Learned estimates of DFT results for known or invented materials

Within ML-r²SCAN, TaBe on amorphous ZrO2 (remark: a learned potential made the glass) is found to have an unrelaxed W$_{sep}$ of 3.58 J/m².
Within ML-r²SCAN, Ag3Cd on amorphous ZrO2 (remark: a learned potential made the glass) is found to have an unrelaxed W$_{sep}$ of 0.60 J/m².
Within ML-r²SCAN, crystalline CdTa deposited on Al$_2$O$_3$, interfacial oxygen 2 nm⁻² (remark: a learned potential made the glass) is found to have an unrelaxed W$_{sep}$ of 2.29 J/m².
LaTl on amorphous SiO2 was studied in ML-r²SCAN (remark: a learned potential made the glass), where its unrelaxed W$_{sep}$ equals 1.85 J/m².
Within ML-r²SCAN, largely disordered AlMo deposited on ZrO$_2$ (remark: a learned potential made the glass) is found to have an unrelaxed W$_{sep}$ of 2.74 J/m².
Within ML-r²SCAN, Mo$_3$V deposited on HfSiO$_4$ (remark: a learned potential made the glass) is found to have an unrelaxed W$_{sep}$ of 1.81 J/m².
crystalline NbTiC$_2$ deposited on HfSiO$_4$, interfacial oxygen 7 nm⁻² was studied in ML-r²SCAN (remark: a learned potential made the glass), where its unrelaxed W$_{sep}$ equals 1.52 J/m².
InZr deposited on HfO$_2$ was studied in ML-r²SCAN (remark: a learned potential made the glass), where its unrelaxed W$_{sep}$ equals 1.68 J/m².
Within ML-r²SCAN, Sn3Mo on amorphous ZrO2 (remark: a learned potential made the glass) is found to have an unrelaxed W$_{sep}$ of 0.50 J/m².
Sc3Mg on amorphous Al2O3 was studied in ML-r²SCAN (remark: a learned potential made the glass), where its unrelaxed W$_{sep}$ equals 3.63 J/m².
crystalline Ti deposited on SiO$_2$ was studied in ML-r²SCAN (remark: a learned potential made the glass), where its unrelaxed W$_{sep}$ equals 3.62 J/m².
NiSi3 on amorphous SiO2 was studied in ML-r²SCAN (remark: a learned potential made the glass), where its unrelaxed W$_{sep}$ equals 0.60 J/m².
Within ML-r²SCAN, largely disordered PtY on amorphous HfSiO4 with 4.5 O/nm² between them (remark: a learned potential made the glass) is found to have an unrelaxed W$_{sep}$ of 2.52 J/m².
crystalline W$_3$ZrC$_4$ deposited on ZrO$_2$, interfacial oxygen 4.5 nm⁻² was studied in ML-r²SCAN (remark: a learned potential made the glass), where its unrelaxed W$_{sep}$ equals 3.39 J/m².
Mo$_3$Ru deposited on Al$_2$O$_3$ was studied in ML-r²SCAN (remark: a learned potential made the glass), where its unrelaxed W$_{sep}$ equals 2.28 J/m².
Within ML-r²SCAN, crystalline HfZrN2 on amorphous ZrO2 with 4.5 O/nm² between them (remark: a learned potential made the glass) is found to have an unrelaxed W$_{sep}$ of 5.25 J/m².
Within ML-r²SCAN, largely disordered Cd deposited on HfO$_2$ (remark: a learned potential made the glass) is found to have an unrelaxed W$_{sep}$ of 0.52 J/m².
Al3Lu on amorphous SiO2 was studied in ML-r²SCAN (remark: a learned potential made the glass), where its unrelaxed W$_{sep}$ equals 1.38 J/m².
Within ML-r²SCAN, crystalline WRuC$_2$ deposited on ZrO$_2$ (remark: a learned potential made the glass) is found to have an unrelaxed W$_{sep}$ of 1.49 J/m².
Within ML-r²SCAN, Rh$_3$Pd deposited on ZrO$_2$, interfacial oxygen 4.5 nm⁻² (remark: a learned potential made the glass) is found to have an unrelaxed W$_{sep}$ of 2.04 J/m².
Within ML-r²SCAN, Co$_3$Ni deposited on HfO$_2$, interfacial oxygen 7 nm⁻² (remark: a learned potential made the glass) is found to have an unrelaxed W$_{sep}$ of 2.64 J/m².
SnPb on amorphous HfO2 was studied in ML-r²SCAN (remark: a learned potential made the glass), where its unrelaxed W$_{sep}$ equals 0.30 J/m².
LuIn deposited on ZrO$_2$ was studied in ML-r²SCAN (remark: a learned potential made the glass), where its unrelaxed W$_{sep}$ equals 3.43 J/m².
Within ML-r²SCAN, Fe$_3$Hf deposited on ZrO$_2$ (remark: a learned potential made the glass) is found to have an unrelaxed W$_{sep}$ of 3.43 J/m².